Properties predicted by machine learning for real and hypothetical materials (not first-principles results):

Cs4Ge3Te7Se2 in Cm, monoclinic was studied in ML-DFT-r2SCAN, where its conduction-band effective mass equals 0.86 m_e.

a-HfSiO4 covered by AuPb was studied in ML-DFT-r2SCAN (remark: a learned potential made the glass), where its unrelaxed Wad equals 0.21 J m⁻².

Within ML-r2SCAN+rVV10 with HSE06 band edges, a cubic ZnFe2O4(110)/cubic SrTiO3(100) junction, coincidence cell 3 is found to have a valence band offset ΔEv (positive if lower in the substrate) of 0.09 eV.

Cmcm ZrSi2(010) on I-4 ZnIn2Te4(100) was studied in ML-r2SCAN+rVV10 (remark: this method failed a lab check), where its work of separation W_sep equals 1.37 J m⁻².

Within ML-r2SCAN+rVV10 with HSE06 band edges, single-layer MoSe2/Rh(100) (remark: this method failed a lab check) is found to have an n-type Schottky barrier of 0.90 eV.

Within ML-DFT-r2SCAN, Cu5ZrY4 in P4/mmm, tetragonal is found to have a bulk modulus B0 of 83 GPa.

HfLa2CaO6 in P21/c, monoclinic was studied in ML-DFT-HSE06 (remark: without LO-TO splitting), where its ω_max(Γ) equals 674 cm^-1.

Within ML-DFT-HSE06, the (001) surface plane of C6H8N12Zn in P-1, triclinic (from the bulk band edges) is found to have an ionisation energy of 7.07 eV.

Within ML-DFT-r2SCAN, the (0001) surface plane of Hf5InN6 in P-3m1, trigonal is found to have a WF of 3.91 eV.

HgPb2S3 in Pca21, orthorhombic was studied in ML-DFT-r2SCAN, where its ε_elec from r2SCAN equals 9.9.

Within ML-DFT-HSE06, amorphous Al46Si31Y23 oxide (remark: a learned potential made the glass) is found to have an estimated bandgap energy with band tails included of 5.58 eV.

Within ML-DFT-r2SCAN, ErGa2 on α-Ga2O3(0001) is found to have a specific interfacial energy of -2.01 J m⁻².